Learned estimates of DFT results for real and hypothetical materials (not first-principles results)

formula; symmetry; method; cohesion energy [eV per atom]
Sc3Zn7Ga2; R-3m, No. 166; ML-r2SCAN meta-GGA; 2.7
BaLa2Pt; R3m; ML-r2SCAN meta-GGA; 4.5
Fe4Cu3Pd7Pt6; P63/mmc, No. 194; ML-r2SCAN meta-GGA; 4.9
Sr2Mg3InB6IN8; P-1, No. 2; ML-r2SCAN meta-GGA; 5.5
NaCaPt; Pnma; ML-r2SCAN meta-GGA; 3.4
FICl2; P222, No. 16; ML-r2SCAN+rVV10; 2.0
Sc3Se3S; P21/m, No. 11; ML-r2SCAN+rVV10; 5.4
La15Mn6Ir6Rh9Au4; P6/mmm, No. 191; ML-r2SCAN meta-GGA; 5.4
Ga7AsSe20; P2/c, No. 13; ML-r2SCAN+rVV10; 3.2
Y2SeS; R3m; ML-r2SCAN meta-GGA; 5.6
ZrPd7As2; I4/mmm, No. 139; ML-r2SCAN+rVV10; 4.9
Eu3Mg2Al15Ni5; Pma2, No. 28; ML-r2SCAN meta-GGA; 3.9